- BaCa3Ni in P-6m2: ML-revTPSS estimated band gap 0.0 eV